# Properties predicted by machine learning for materials that may not exist (not first-principles results)

At the ML-r²SCAN and r²SCAN+rVV10 level, barium triselenide (BaSe3) in P-42_1m, no. 113 shows a static dielectric constant of 13.
At the ML-r²SCAN with HSE06 band edges level, a Zr-on-Hf antisite in Pb5ZrHf4O15 in Cmm2, no. 35 (optimal growth conditions for forming the defect) (remark: further charges may be stable) shows a formation energy with Fermi level in mid gap of 0.1 eV.
At the ML-r²SCAN+rVV10 with HSE06 band edges level, the hexagonal BeO(10-10)/cubic BaSnO3(100) interface shows a valence offset (film less substrate) of -0.6 eV.
At the ML-r²SCAN, quasi-harmonic to first order level, Nb10Zn2Ga3Sn3 in P-6m2, no. 187 shows a mean linear thermal expansion at 300 K by r2SCAN of 8 10⁻⁶/K.
At the ML-r²SCAN level, a-Ta0.71Ti0.29O2.35 (remark: a learned potential made the glass) shows an estimated gap with tail states of 3.2 eV.
According to ML-r²SCAN+rVV10, C6H3KN8O9 in P-1, no. 2 has an estimated band gap of 2.2 eV.
At the ML-HSE06 + SOC level, the Zn0.625Mg0.375S0.6875Te0.3125/Al0.5625In0.4375As interface, coherently strained to (110)-oriented In0.75Ga0.25As (remark: this method failed a lab check) shows a hole barrier from the first layer into the second of -0.5 eV.
At the ML-r²SCAN level, the (111) surface of Cu2Au9Be in Cmcm shows a surface energy of 1.0 J/m².
According to ML-r²SCAN+rVV10, the (011) facet of Dy2TeSe2 in Immm, no. 71 (remark: 4f levels left out) has an ionization potential of 5.9 eV.
At the ML-r²SCAN+rVV10 level, CsNaPaCl6 in P-31c, no. 163 shows a hole mass of 48 m_e.
At the ML model of a dielectric-dependent hybrid + SOC level, the CaZrO3/AgSb0.25Nb0.75O3 interface, coherently strained to (001)-oriented La0.5Bi0.5Al0.75Sc0.25O3 (remark: this method failed a lab check) shows a hole barrier from the first layer into the second of -1.1 eV.
At the ML-r²SCAN level, the Zr2Rh/Ga2AsP(110) contact shows an interface energy of -0.4 J/m².
According to ML-r²SCAN+rVV10, amorphous Si96Co4 oxynitride with 50% N (remark: a learned potential made the glass) has a density of 2.8 g/cm³.
At the ML-r²SCAN+rVV10 level, Be3AlGa8Ge3N15 in Cc, no. 9 shows a mean lattice thermal conductivity with one isotope of each element at 300 K by the Boltzmann equation in r2SCAN of 74 W/(m K).
At the ML-r²SCAN+rVV10 with HSE06 band edges level, the orthorhombic LiC(101)/rhombohedral TlErS2(0001) interface (remark: 4f levels left out) shows a valence offset (film less substrate) of -2.5 eV.
At the ML-r²SCAN level, a Hf3Bi electrode on a-SiO2 (remark: a learned potential made the glass) shows a unrelaxed work of separation of 0.8 J/m².
According to ML-r²SCAN, Sc4Al3F15 in P31m, no. 157 has a mean electron effective mass of 7 electron masses.
At the ML-r²SCAN level, Sc6Cu5Si in Cmmm, no. 65 shows an estimated band gap of 0.0 eV.
At the ML-r²SCAN level, the PdCu/Ge(110) contact shows an interface energy of -0.4 J/m².
At the ML-r²SCAN with HSE06 band edges level, the LaGa2/ZnS(001) contact (remark: this method failed a lab check) shows an electron barrier of 0.8 eV.
According to ML-r²SCAN+rVV10, a-S0.87In0.13 (remark: a learned potential made the glass) has a formation energy of -0.1 eV/atom.
At the ML-r²SCAN+rVV10 level, YMg2Sb2 in P-3m1, no. 164 shows a formation energy of -0.7 eV per atom.
According to ML-LDA, YMg3Pt in P2_1/m, no. 11 has a shear modulus of 23 GPa.
At the ML-r²SCAN+rVV10 level, Ni2PdTe5 in P-3m1 shows a formation energy of -0.3 eV per atom.